All values below are estimates from a machine-learned model of what the named method would give, not calculations or measurements. Some random noise has been added.

At the ML-r²SCAN+rVV10 level, the relaxed work of separation for the Cu (111)/SiO2 (101) (α-cristobalite type) interface after the addition of 8.6e14 atoms/cm² of F (remark: this method failed a lab check: a work of adhesion's change between two substrates) is 0.43 J/m².
Modelling Pb (111)/rock salt-structured NaCl (001) with H impurities at 5.6e14 cm⁻² between film and substrate (remark: not checked against measurements) with ML-r2SCAN, one finds that the interfacial work of separation is about 0.00 J/m².
For the V (110)/V-terminated cubic perovskite-structured SrVO3 (001) stack with Ti at 2/3 monolayer coverage between the layers (remark: this method has passed no lab check, and failed one on pairs that react), the relaxed film-substrate work of separation expected from ML-r²SCAN+rVV10 is 4.2 J/m².
Entry for TaN (110) (rock salt type) coated with TiN (001), with C at 0.62 monolayer coverage at the boundary (remark: this method has passed no lab check, and failed one on pairs that react): ML-r²SCAN+rVV10 work of separation after relaxation = 2.0 J/m².
When the Cu (111)/rhombohedral MoB2-structured MoB2 (10-14) boundary decorated with 11.4 S atoms per square nanometre (remark: not checked against measurements) is treated with ML-r2SCAN, the relaxed adhesion energy (work per area to split the interface, minimized over which surface keeps the impurity) is 0.54 J/m².
The short answer is that the ML-r²SCAN+rVV10 work of separation (relaxed separated slabs minus the joined interface, per unit area, with the impurity on its preferred side) for an interface holding Mg at a dose of 3.5e14 cm^-2 between In (101) and rock salt-structured NaF (001) (remark: this method failed a lab check: a work of adhesion's change between two substrates) is 0.5 J/m².
Our ML-r2SCAN estimate of the work of separation (relaxed separated slabs minus the joined interface, per unit area, with the impurity on its preferred side) for W (110)/Hf-terminated orthorhombic perovskite-structured SrHfO3 (101) with O at a coverage of 0.89 ML between film and substrate (remark: not checked against measurements) is 0.9 J/m².
With the ML-r2SCAN functional, the relaxed adhesion energy (work per area to split the interface, minimized over which surface keeps the impurity) for the Sn (100)/rhenium diboride-structured ReB2 (11-20) junction incorporating S impurities at 8.0e14 cm⁻² (remark: not checked against measurements) works out to about 0.63 J/m².
The entry for the Os (0001)/Ga2O3 (100) (β-gallia type) junction incorporating 8.5 F atoms per square nanometre (remark: not checked against measurements) records the ML-r2SCAN relaxed work of adhesion as about 0.4 J/m².
Method: ML-r²SCAN+rVV10; property: separation energy per unit area (after relaxation, impurity kept on the side that minimizes the energy); structure: an overlayer of Ru (0001) on tugarinovite-structured MoO2 (-101) with a sheet density of 3.7e14 S atoms per cm² at the buried interface (remark: this method has passed no lab check, and failed one on pairs that react); value: 0.7 J/m².
The value we adopt for the ML-r²SCAN+rVV10 work of separation after relaxation of an overlayer of CuAu (101) on anti-CdI2-structured Nb2C (01-11) with 11.3 Si atoms per square nanometre at the buried interface (remark: this method has passed no lab check, and failed one on pairs that react) is 2.31 J/m².
